Surrogate-model predictions for known or invented materials (not simulated directly).

Q: What does ML-r²SCAN give for Al with Hg in solid solution (900 K)?
A: The ΔG_seg (bulk → GB) is -0.42 eV.

Q: What does ML-r²SCAN give for Mo with La in solid solution (600 K)?
A: The ΔG_seg (bulk → GB) is -2.16 eV.

Q: What does ML-r²SCAN with hybrid band edges give for amorphous Hf0.7Ga0.3O1.85 on Ga2AsP (remark: a learned potential made the glass; this method failed a lab check)?
A: The E_c(Hf₀.₇Ga₀.₃O₁.₈₅) - E_c(Ga₂AsP) is 1.31 eV.

Task: estimate the ML-r²SCAN+rVV10 result for Tl(0001) on Zr-ended CaZrO3(010) (orthorhombic perovskite structure) (remark: this method failed a lab check).
Answer: reversible work per unit area to separate the interface into two free surfaces 0.61 J m-2

Task: estimate the ML-r²SCAN+rVV10 with HSE06 band edges result for Ca_Te in BeCa₃Te₄ (space group I-42m) (in the growth that favours it most) (remark: further charges may be stable).
Answer: formation energy with the Fermi level at midgap 3.38 eV

Task: estimate the ML-r²SCAN+rVV10 result for a-B-N-C (24 at.% N and 5 at.% C, balance B, 3.236 g/cc) (remark: a learned potential made the glass).
Answer: Young's modulus of elasticity 656 GPa

Task: estimate the ML-r²SCAN result for SrCa7Hg8Pb8 (space group R-3m).
Answer: bulk modulus 38.9 GPa

Task: estimate the ML-r²SCAN+rVV10 result for amorphous magnesium zirconium niobium oxide (Zr/(Mg+Zr+Nb) = 0.28, Nb/(Mg+Zr+Nb) = 0.19) (remark: a learned potential made the glass).
Answer: Young's modulus of elasticity 122 GPa

Task: estimate the ML-r²SCAN result for a (001)-oriented Al₂BeTe₄ surface (space group P2₁/c).
Answer: E_vac − E_VBM 5.62 eV

Q: What does ML-DD-r²SCANH with spin-orbit coupling give for Ba₈Bi₁₅VO₄₈ (space group P312)?
A: The estimated E_gap is 3.54 eV.

Q: What does ML-HSE give for X1 phase yttrium monosilicate?
A: The ε_∞ is 3.37.

Q: What does ML-r²SCAN+rVV10 give for Ru(0001) on B-ended HfB2(0001) (aluminium diboride structure) (remark: this method failed a lab check)?
A: The reversible work per unit area to separate the interface into two free surfaces is 5.50 J m-2.